Surrogate-model predictions

Q: What does estimated HSE06 give for B on Hf's site next to Si on Hf's site in monoclinic HfO2 (P21/c) (remark: shallow levels aren't counted)?
A: The position of the 0/-1 level above the VBM is 1.14 eV.

Q: What does ML-estimated HSE06 give for the Y_Ga substitutional defect and Fe at an interstitial site side by side in β-Ga2O3 (remark: shallow levels aren't counted)?
A: The E(+2/+1) − E_VBM is 2.07 eV.

Task: estimate the surrogate HSE06 result for S on O's site next to interstitial C in θ-Al2O3 (remark: shallow levels aren't counted).
Answer: +1/0 charge-state transition energy above the VBM 3.22 eV

Task: estimate the ML-estimated HSE06 result for an Ag_C substitution paired with Al substituting for C in C (Fd-3m) (remark: shallow levels aren't counted).
Answer: transition level above valence band (+2/+1) 0.48 eV

Q: What does estimated HSE06 give for Se on O's site next to Ti on Hf's site in Hf0.5Zr0.5O2 in hafnia's polar orthorhombic form, with Hf and Zr in alternate (001) planes (remark: shallow levels aren't counted)?
A: The ε(0/-1) − E_V is 3.84 eV.

Q: What does surrogate HSE06 give for a nearest-neighbor pair of a Si atom occupying a Ti site and Si in place of one Sr atom in antiferrodistortive SrTiO3 (remark: shallow levels aren't counted)?
A: The location of ε(+2/0) above the valence band edge is 3.06 eV.

Q: What does estimated HSE06 give for Al substituting for Sn paired with substitutional Zr on the Sn sublattice in rutile SnO2 (remark: shallow levels aren't counted)?
A: The 0/-1 level relative to the VBM is 0.89 eV.

Task: estimate the estimated HSE06 result for a complex of the C_O substitutional defect and Ca occupying one Si site at nearest-neighbour separation in α-quartz SiO2 (remark: shallow levels aren't counted).
Answer: transition level above valence band (-2/-3) 6.54 eV

Task: estimate the ML-HSE06 result for an extra, interstitial cobalt atom beside a chlorine atom occupying a carbon site in 4H-SiC (remark: shallow levels aren't counted).
Answer: transition level above valence band (0/-1) 2.97 eV

Q: What does surrogate HSE06 give for a single C atom replacing Zn immediately neighbouring C on the O sublattice in wurtzite ZnO (remark: shallow levels aren't counted)?
A: The (+4/+2) level measured from the valence band maximum is 0.72 eV.

Q: What does surrogate HSE06 give for the Cl_N-Mg_Al pair in wurtzite AlN (P63mc) (remark: shallow levels aren't counted)?
A: The transition level above valence band (0/-1) is 5.3 eV.

Q: What does ML-predicted HSE06 give for an extra H atom between lattice sites immediately neighbouring the Ni_i defect in zinc-blende ZnTe (remark: shallow levels aren't counted)?
A: The energy of the +2/+1 transition above the valence band top is 0.05 eV.

Q: What does ML-estimated HSE06 give for the nearest-neighbour configuration of the Ni_i defect and a single C atom replacing O in quartz-type GeO2 (remark: shallow levels aren't counted)?
A: The +3/+2 level, VBM-referenced is 0.33 eV.

Task: estimate the ML-predicted HSE06 result for S substituting for O and the As-on-O substitution side by side in hexagonal La2O3 (remark: shallow levels aren't counted).
Answer: ε(+5/+3) above the valence band maximum 1.83 eV

Task: estimate the ML-HSE06 result for substitutional Si on the Y sublattice beside substitutional Be on the Y sublattice in bixbyite Y2O3 (remark: shallow levels aren't counted).
Answer: +3/+2 charge-state transition energy above the VBM 0.33 eV

Task: estimate the surrogate HSE06 result for the I_O-Ti_Zr complex in monoclinic ZrO2 (P21/c) (remark: shallow levels aren't counted).
Answer: transition level above valence band (+1/0) 3.48 eV

Q: What does ML-HSE06 give for a complex of Fe at a Ga site and Ga on the As site in zinc-blende GaAs (F-43m) (remark: shallow levels aren't counted)?
A: The 0/-1 thermodynamic level (from VBM) is 0.5 eV.

Task: estimate the ML-estimated HSE06 result for Al occupying one Ce site with Sb on the Ce sublattice as its nearest neighbour in ceria (CeO2) (remark: shallow levels aren't counted).
Answer: thermodynamic 0/-2 level above the valence band 2.98 eV

Task: estimate the ML-predicted HSE06 result for S on the N site beside Ge substituting for Si in beta-Si3N4 (P63/m) (remark: shallow levels aren't counted).
Answer: thermodynamic +1/-1 level above the valence band 3.58 eV

Q: What does surrogate HSE06 give for Al occupying one Mo site directly beside Mg on the Mo sublattice in molybdenite (MoS2) (P63/mmc) (remark: shallow levels aren't counted)?
A: The thermodynamic charge transition level (-1/-2) from the valence band is 0.5 eV.

Task: estimate the surrogate HSE06 result for the S_N-V_N complex in wurtzite GaN (P63mc) (remark: shallow levels aren't counted).
Answer: energy of the +1/0 transition above the valence band top 2.57 eV

Q: What does ML-DFT-HSE06 give for Pd at a substitutional site next to an interstitial vanadium atom in silicon (remark: shallow levels aren't counted)?
A: The (2+/+) thermodynamic transition level above the valence band edge is 0.04 eV.

Task: estimate the surrogate HSE06 result for the C_B-Fe_i pair in cubic BN (remark: shallow levels aren't counted).
Answer: transition level above valence band (+1/0) 3.96 eV

Task: estimate the ML-predicted HSE06 result for a complex of a B atom occupying an Al site and a H atom at an interstitial site in zinc-blende AlAs (remark: shallow levels aren't counted).
Answer: transition level above valence band (+1/-1) 0.98 eV

Task: estimate the surrogate HSE06 result for a complex of a Cl_Te substitution and an extra, interstitial manganese atom in zinc-blende CdTe (remark: shallow levels aren't counted).
Answer: +1/0 level, VBM-referenced 1.34 eV

Task: estimate the estimated HSE06 result for substitutional Sn on the Ge sublattice beside an O_Ge substitution in SiGe, ordered as zinc blende (the real alloy is random) (remark: shallow levels aren't counted).
Answer: +2/+1 charge-state transition energy above the VBM 0.24 eV

Task: estimate the ML-predicted HSE06 result for Re at a site normally held by In and a single Sc atom replacing In side by side in bixbyite In2O3 (remark: shallow levels aren't counted).
Answer: ε(+4/+3) above the valence band maximum 1.29 eV

Q: What does estimated HSE06 give for a complex of an Al_Ga substitution and a barium atom occupying a gallium site in crystalline InGaZnO4, with Ga and Zn ordered in rows (remark: shallow levels aren't counted)?
A: The transition level for +1/0 relative to the VBM is 0.77 eV.